Machine-learning estimates, not calculations

compound; method; remark; result
I41/amd Mo2N (001) with a Fm-3m Ni (111) overlayer; ML-estimated r²SCAN+rVV10; -; work of interfacial separation 3.8 J/m^2
P63/mmc Hf(10-10) on Fdd2 Ba3P4(100); ML-estimated r²SCAN+rVV10; this method failed a lab check: work of separation; work of interfacial separation 2.2 J/m^2
V(110) on TiB(210) (FeB structure); ML-estimated r²SCAN+rVV10; this method has passed no lab check, and failed one on pairs that react; work of separation (WoS) 4.8 J/m^2
CuPd(110) on TaC(001) (rock salt structure); ML-estimated r²SCAN+rVV10; this method has passed no lab check, and failed one on pairs that react; work of separation (WoS) 2.8 J/m^2
R-3m AgScO2 (01-12) with an Im-3m Li (110) overlayer; ML-estimated r²SCAN+rVV10; this method failed a lab check: work of separation; work of interfacial separation 1.6 J/m^2
Fd-3m Pd13Te3(100) on P4/mmm TiAlN2(001) [rock salt (100)]; ML-estimated r²SCAN+rVV10; -; work of interfacial separation 2.6 J/m^2
Fm-3m PtSn2(110) on I-42d ZnSnSb2(110); ML-estimated r²SCAN+rVV10; this method failed a lab check: work of separation; work of interfacial separation 1 J/m^2
Pm-3m NiAl(110) on Pm-3m PrMg(100); ML-estimated r²SCAN+rVV10; -; work of interfacial separation 2.4 J/m^2
Cmcm ScGe(010) on R-3m SrCN2(01-12); ML-estimated r²SCAN+rVV10; this method failed a lab check: work of separation; work of interfacial separation 1.2 J/m^2
P63mc CuI (10-10) with a C2/m CoGe (110) overlayer; ML-estimated r²SCAN+rVV10; this method failed a lab check: work of separation; work of interfacial separation 1.1 J/m^2
Fm-3m ScB12 (110) with a Cmcm TiSi2 (010) overlayer; ML-estimated r²SCAN+rVV10; -; work of interfacial separation 3.9 J/m^2
I-42d AgInTe2 (001) with a F-43m ScPtSb (100) overlayer; ML-estimated r²SCAN+rVV10; -; work of interfacial separation 1.4 J/m^2